Machine-learning estimates, not calculations

ZrRu(110) on top of AlN(10-10) / surrogate r2SCAN+rVV10 (remark: this method failed a lab check: work of separation) / W_sep 2.59 J/m²